Surrogate-model predictions

Compound, Space group, Case, Method, Result
4H-SiC, -, Se occupying one C site with interstitial C as its nearest neighbour, surrogate HSE06, reaction energy gain for Se_C(+1) + C_i(0) → Se_C–C_i(+1) 1.11 eV
α-quartz SiO2, P3221, nearest-neighbor pair of substitutional Re on the Si sublattice and Al substituting for Si, ML-HSE06, binding energy of the -1 complex 0.12 eV
hexagonal boron nitride, -, vanadium in an interstitial position adjacent to Cd on the B site, ML-hybrid DFT (HSE06), "association energy (Fermi level at the valence band maximum, positive means attraction) 1.16 eV"
monoclinic HfO2, -, Ni_Hf substitutional defect immediately neighbouring the O-on-Hf substitution, surrogate HSE06, binding energy when E_F lies at mid-gap 0.67 eV
monoclinic ZrO2, -, Na on the Zr site paired with Y in place of one Zr atom, estimated HSE06, Fermi-level-dependent binding energy at mid-gap -0.46 eV
"Hf0.5Zr0.5O2 in hafnia's polar orthorhombic form, with Hf and Zr in alternate (001) planes", -, complex of interstitial F and Re on the Zr sublattice at nearest-neighbour separation, estimated HSE06, energy gain upon Re_Zr(+3) + F_i(-1) → Re_Zr–F_i(+2) 0.65 eV
wurtzite GaN, P63mc, complex of As at a N site and Hf substituting for Ga, surrogate HSE06, neutral-state association energy -0.17 eV